crystalline WAlC₂ on a-HfSiO₄ by ML-r²SCAN (remark: a learned potential made the glass; this method failed a lab check) → gate electrode EWF 4.52 eV
Ru₃Ag on a-Al₂O₃ by ML-r²SCAN (remark: a learned potential made the glass; this method failed a lab check) → gate electrode EWF 4.20 eV
crystalline VC on a-Al₂O₃ by ML-r²SCAN (remark: a learned potential made the glass; this method failed a lab check) → gate electrode EWF 4.43 eV
PbTi on amorphous SiO2 by ML-r²SCAN (remark: a learned potential made the glass; this method failed a lab check) → gate electrode EWF 4.14 eV
ReMo on a-HfO₂ by ML-r²SCAN (remark: a learned potential made the glass; this method failed a lab check) → gate electrode EWF 3.93 eV
crystalline Mo₃Ta on a-Al₂O₃, with 2 O/nm² at the interface by ML-r²SCAN (remark: a learned potential made the glass; this method failed a lab check) → gate electrode EWF 4.23 eV
Tc₃Ag on a-Al₂O₃, with 4.5 O/nm² at the interface by ML-r²SCAN (remark: a learned potential made the glass; this method failed a lab check) → gate electrode EWF 4.98 eV
crystalline Pd3V on amorphous ZrO2 with 7 O/nm² between them by ML-r²SCAN (remark: a learned potential made the glass; this method failed a lab check) → gate electrode EWF 5.29 eV